Surrogate-model predictions

At the estimated r2SCAN level, S migration by the interstitial mechanism in HfO2 (P21/c) (monoclinic, charge 0) shows a migration barrier of 1.7 eV.

According to surrogate r2SCAN, interstitial Ta (Ta_i) diffusion in zinc-blende ZnSe (singly positive) has a migration barrier of 1.16 eV.

According to estimated HSE06, the Ga_Ge–Co_i complex in argutite (germanium dioxide) (remark: shallow levels aren't counted) has an E(2+/+) - E_VBM of 0.97 eV.

At the ML-estimated HSE06 level, the Pd_Si–Sc_Si complex in 4H-silicon carbide (P63mc, no. 186) shows an Eb (positive means attraction) for (Pd_Si–Sc_Si)′′ formed from Pd_Si′ + Sc_Si′ of -0.34 eV.